# Machine-learning estimates for known or invented materials

U3Cr6Co2Ge2O25 (space group Pc, monoclinic); ML-r2SCAN+U and HSE06; static k value: 15
LiAc2W3O11 (space group P-1, triclinic); ML-DFT-r2SCAN; static k value: 19
Ba3HfZr2O9 (space group P-3m1, trigonal); ML-DFT-r2SCAN; static k value: 50
Ca6SeTe5 (space group C2/m); ML-DFT-r2SCAN; static k value: 12
Mn3MoO6 (space group P-1); ML-DFT-r2SCAN; static k value: 31
YBi7Si8O28 (space group C2, monoclinic); ML-r2SCAN+U, with HSE06's ε∞; static k value: 19
Be2Al4Te11W6Se9 (space group P2/c, monoclinic); ML-r2SCAN and r2SCAN+rVV10; static k value: 11
Ra2Sr2Ta2WO12 (space group C2/c, monoclinic); ML-DFT-r2SCAN; static k value: 34
K2O2 (space group P-62m, hexagonal); ML-r2SCAN0; static k value: 5.4
K3TlNbO3F3 (space group Amm2, orthorhombic); ML-r2SCAN+rVV10; static k value: 17
BaHBr (space group P4/nmm); ML-r2SCAN and r2SCAN+rVV10; static k value: 9
Sr7MgPd2O12 (space group Pna21, orthorhombic); ML-DFT-r2SCAN; static k value: 14
RaCu2O3 (space group I41/amd, tetragonal); ML-r2SCAN+U and HSE06; static k value: 11
KHoCaF6 (space group P21/m, monoclinic); ML-DFT-r2SCAN; static k value: 8
C11H19NO4 (space group P1, triclinic); ML-r2SCANh; static k value: 3.6
SrSnGeO5 (space group C2/c, monoclinic); ML-r2SCAN+U and HSE06; static k value: 11
Be2NiAl2GeO8 (space group P21/m, monoclinic); ML-r2SCAN+U and HSE06; static k value: 9
KYHf3CN4 (space group R-3m, rhombohedral); ML-DFT-r2SCAN; static k value: 40
La3Bi3W2Se13 (space group P-62m); ML-r2SCAN and r2SCAN+rVV10; static k value: 25
Al7O3(PO4)5 (space group P-1, triclinic); ML-DFT-r2SCAN; static k value: 5.3
BaAg2MnF8 (space group P-1, triclinic); ML-r2SCAN and HSE06; static k value: 9
Zn3Sc2O7 (space group Pmm2, orthorhombic); ML-r2SCAN+U and HSE06; static k value: 15
phenacite-type Zn2GeO4; ML-DFT-r2SCAN; static k value: 8
CsTmS2 (space group P63/mmc); ML-r2SCAN and r2SCAN+rVV10; static k value: 11
Sr2YEr3O12 (space group P4/m, tetragonal); ML-DFT-r2SCAN; static k value: 14
Li8ZrO6 (space group R-3); ML-PBE0; static k value: 13
Sr2MnHfS5 (space group Cmc21, orthorhombic); ML-r2SCAN and PBEsol+U; static k value: 23
CsTlSnSe3 (space group C2/m, monoclinic); ML-r2SCAN and r2SCAN+rVV10; static k value: 12
ZnPdSi2O7 (space group C2, monoclinic); ML-DFT-r2SCAN; static k value: 11
Zn16NbSi15O48 (space group P1, triclinic); ML-DFT-r2SCAN; static k value: 8
Hf7TeO16 (space group Pc, monoclinic); ML-DFT-r2SCAN; static k value: 24
C4H14N2O10W2V2 (space group P-1, triclinic); ML-r2SCAN+U and r2SCAN+U+rVV10; static k value: 6.3